Estimated by a model fitted to DFT

hexagonal SrP(10-10) grown on trigonal CaI2(0001) was studied in surrogate r2SCAN+rVV10, where its work of separation equals 0.3 J/m².

Pm-3m SrMg(100) on Pnma LaAsTe(101) was studied in surrogate r2SCAN+rVV10 (remark: this method failed a lab check: work of separation), where its work of separation equals 1.3 J/m².

Within surrogate r2SCAN+rVV10, tetragonal NbIr(101) grown on cubic HfO2(111) (remark: this method failed a lab check: work of separation) is found to have a work of separation of 1.6 J/m².

Within surrogate r2SCAN+rVV10, the Ga2O3(11−20) (corundum type)–Nb(110) interface (remark: this method failed a lab check: a work of adhesion's change between two substrates) is found to have a work of separation of 3.3 J/m².